Estimates, from a fitted model

Table. ML-estimated band gap [eV].
BaKH3 = 4.31
CsSmSi0.2Ge0.8Se4 = 2.29
Cs0.75Rb0.25VCu2S4 = 1.49
TaEuSr2O6 = 3.60
Bi2InSe4Cl = 1.12
LaGe3N5 = 3.14
Ge0.13Sn0.87O2 = 3.84
CsCa0.98Tm0.02Cl1.8I1.2 = 6.29
Ag0.65Er0.18Bi0.27Cl2 = 2.94
CdH4C3BrN3O = 4.15
Ba3Sn0.86Bi2.14Se8 = 0.80
TlCsO3 = 2.11
F8Nb3 = 1.35
Dy3.8Nd0.2Si3S12 = 2.92
InAs0.07Sb0.93 = 0.16
Bi2HgZnSe4S = 1.03